Surrogate-model predictions

formula; functional; remark; result
R-3c Zr3O(0001) on P6/mmm SrAg5(0001); estimated r²SCAN+rVV10; -; work of interfacial separation 2.97 J m⁻²
LaPt2 (111) on rhombohedral Al2O3 (0001); estimated r²SCAN+rVV10; this method failed a lab check: work of separation; work of interfacial separation 2.59 J m⁻²
YMg (111) on LiBr (100); estimated r²SCAN+rVV10; this method failed a lab check: work of separation; work of interfacial separation 0.47 J m⁻²
Pm-3m RuAl(110) on Fd-3m NdMg2(111); estimated r²SCAN+rVV10; -; work of interfacial separation 3.13 J m⁻²
P63/mmc Nb2GaC(10-10) on Cmcm Nb2B3(010); estimated r²SCAN+rVV10; -; work of interfacial separation 3.93 J m⁻²
Cu2S (101) on K2MgH4 (001); estimated r²SCAN+rVV10; -; work of interfacial separation 0.62 J m⁻²
YbIn (111) on Bi (01-15); estimated r²SCAN+rVV10; -; work of interfacial separation 1.3 J m⁻²
P63/mmc Cr2AlC(0001) on Fm-3m CaTe(100); estimated r²SCAN+rVV10; this method failed a lab check: work of separation; work of interfacial separation 1.39 J m⁻²
TiAl(101) on Mo2C(101) (ζ-Fe2N structure); estimated r²SCAN+rVV10; this method has passed no lab check, and failed one on pairs that react; work of separation (WoS) 4.27 J m⁻²
Ag (100) on ScAlN2 (100) [wurtzite (11-20)]; estimated r²SCAN+rVV10; this method failed a lab check: work of separation; work of interfacial separation 1.23 J m⁻²
BaCeO3 (010) on PdS2 (001); estimated r²SCAN+rVV10; -; work of interfacial separation 0.72 J m⁻²
Cu2SnTe3 (121) on AgScO2 (0001); estimated r²SCAN+rVV10; this method failed a lab check: work of separation; work of interfacial separation 1.48 J m⁻²
Au (100) on PtSb (10-11); estimated r²SCAN+rVV10; -; work of interfacial separation 2.08 J m⁻²
TaB2 (0001) on SrCeN2 (10-14); estimated r²SCAN+rVV10; this method failed a lab check: work of separation; work of interfacial separation 2.12 J m⁻²
Fd-3m NdMg2(100) on Pm-3m ErMg(100); estimated r²SCAN+rVV10; -; work of interfacial separation 2 J m⁻²
Zr2InN (0001) on HoTe (100); estimated r²SCAN+rVV10; -; work of interfacial separation 2.05 J m⁻²